Estimates for ideal, clean interfaces

We ran surrogate r2SCAN+rVV10 on Ge(100) (Fd-3m) on a CdS(10-10) (P63mc) substrate and found that its ideal work of separation is 0.9 J/m2. When TiSe2(0001) (P-3m1) on a Nb3Ge(100) (Pm-3n) substrate is calculated with surrogate r2SCAN+rVV10, the ideal work of separation is 2.07 J/m2. When TiB(101) (Pnma) on a MgPd(110) (Pm-3m) substrate is calculated with surrogate r2SCAN+rVV10, the ideal work of separation is 2.94 J/m2. We ran surrogate r2SCAN+rVV10 on P6222 NbSi2(10-10) on Pmmn CuTe(001) and found that its ideal work of separation is 1.22 J/m2. When Rb2CaH4(001) (I4/mmm) on a BeF2(10-11) (P3121) substrate is calculated with surrogate r2SCAN+rVV10, the ideal work of separation is 0.36 J/m2. When TiAl(001) (P4/mmm) on a Co2MnSi(111) (Fm-3m) substrate is calculated with surrogate r2SCAN+rVV10, the ideal work of separation is 5.23 J/m2. We ran surrogate r2SCAN+rVV10 on Pnma Ru2Si(100) on Pm-3m YAg(110) and found that its ideal work of separation is 3.83 J/m2. When NbRu(110) (P4/mmm) on a Ti3O(0001) (P-31c) substrate is calculated with surrogate r2SCAN+rVV10, the ideal work of separation is 4.88 J/m2. We ran surrogate r2SCAN+rVV10 on NdTe(100) (Fm-3m) on a Ta4N5(100) (I4/m) substrate and found that its ideal work of separation is 1.85 J/m2. We ran surrogate r2SCAN+rVV10 on HfSi(210) (Pnma) on a NiGe(101) (Pnma) substrate and found that its ideal work of separation is 2.85 J/m2. When Fm-3m Rb2O(111) on P42/mnm SnO2(101) is calculated with surrogate r2SCAN+rVV10, the ideal work of separation is 0.8 J/m2. We ran surrogate r2SCAN+rVV10 on Cu(111) (Fm-3m) on a ThRh3(100) (Pm-3m) substrate and found that its ideal work of separation is 3.76 J/m2. When HoTl(100) (Pm-3m) on a CaF2(110) (Fm-3m) substrate is calculated with surrogate r2SCAN+rVV10 (remark: this method failed a lab check: work of separation), the ideal work of separation is 1.24 J/m2. We ran surrogate r2SCAN+rVV10 on CaP(10-10) (P-62m) on a KNbO3(010) (Amm2) substrate and found that its ideal work of separation is 1.25 J/m2. We ran surrogate r2SCAN+rVV10 on BaMoO3(100) (Pm-3m) on a Ta(110) (Im-3m) substrate and found that its ideal work of separation is 3.56 J/m2. We ran surrogate r2SCAN+rVV10 on CaZn2As2(10-11) (P-3m1) on a PbI2(0001) (P63mc) [4H polytype] substrate and found that its ideal work of separation is 0.24 J/m2. We ran surrogate r2SCAN+rVV10 on NiSi2(110) (Fm-3m) on a Ti3InN(100) (Pm-3m) substrate and found that its ideal work of separation is 2.93 J/m2. When Fm-3m Pt(110) on Fm-3m Ir(110) is calculated with surrogate r2SCAN+rVV10, the ideal work of separation is 5.95 J/m2. When P63/mmc Zn(0001) on P63mc CdSe(0001)A is calculated with surrogate r2SCAN+rVV10 (remark: this method failed a lab check: work of separation), the ideal work of separation is 0.6 J/m2. When Pm-3m SrMg(100) on I41/amd YSi2(001) is calculated with surrogate r2SCAN+rVV10, the ideal work of separation is 1.94 J/m2. We ran surrogate r2SCAN+rVV10 on I-43d Cu15Si4(110) on P63/mmc Ru(0001) and found that its ideal work of separation is 4 J/m2. We ran surrogate r2SCAN+rVV10 on the V(110)/SrF2(110) interface (remark: this method failed a lab check: a work of adhesion's change between two substrates) and found that its ideal work of separation is 0.84 J/m2. We ran surrogate r2SCAN+rVV10 on FePt(101) (P4/mmm) on a Sb2TeSe2(0001) (R3m) substrate (remark: this method failed a lab check: work of separation) and found that its ideal work of separation is 1.09 J/m2. When W(100) (Pm-3n) on a TaO2(110) (P42/mnm) substrate is calculated with surrogate r2SCAN+rVV10, the ideal work of separation is 2.67 J/m2.